{"compound": "CaPd3Ti4O12", "space_group": "Im-3", "system": "(411) surface, from the bulk band edges", "method": "ML-DFT-HSE06", "ionization energy [eV]": 6.37}
{"compound": "PrAg3Te3", "space_group": "R-3", "system": "Al on Pr's site, in the growth that favours it most", "method": "ML-r2SCAN+rVV10 with HSE06 band edges", "remark": "further charges may be stable", "defect formation energy E^f for a mid-gap Fermi level [eV]": 0.91}
{"compound": "PtCuNaSe₃", "space_group": "Pnma", "method": "ML-DFT-r2SCAN", "bulk elastic modulus [GPa]": 44.0}
{"compound": "Sr2ZrF8", "space_group": "Cm", "method": "ML-DFT-r2SCAN", "me* [m_e]": 14.8}
{"compound": "Bi₂BaO₄", "space_group": "C2/m", "system": "K at the Ba position", "method": "ML-DD-RSH-CAM", "remark": "further charges may be stable", "(0/-1) level relative to the valence band maximum [eV]": 1.16}
{"compound": "Be₃Fr₂S₄", "space_group": "Ibam", "method": "ML-DFT-r2SCAN", "me* [m_e]": 0.47}
{"compound": "Ta3Ni4Sn4", "space_group": "I-42m", "system": "(100) surface", "method": "ML-DFT-r2SCAN", "adsorption energy E_ads of Cl at the r2SCAN level [eV]": -2.31}
{"compound": "AlP(111)A (F4̄3m)/ZrSe₂(0001) (P3̄m1) stack", "method": "ML-r2SCAN+rVV10 with HSE06 band edges", "Ev(film) - Ev(substrate) [eV]": -0.04}
{"compound": "Pd₂LaBa", "space_group": "Pc", "method": "ML-DFT-r2SCAN", "E_form [eV per atom]": -0.72}
{"compound": "CSO3ClF3", "space_group": "P21/c", "system": "(001) surface", "method": "ML-DFT-r2SCAN", "ionization energy [eV]": 8.44}
{"compound": "SnZnRaS₄", "space_group": "Fdd2", "system": "interstitial H, in the growth that favours it most", "method": "ML-r2SCAN+rVV10 with HSE06 band edges", "remark": "further charges may be stable", "defect formation energy E^f for a mid-gap Fermi level [eV]": 1.27}
{"compound": "LiMg₂", "space_group": "R3̄m", "method": "ML-DFT-r2SCAN", "ρ(300 K) [μΩ·cm]": 7.1}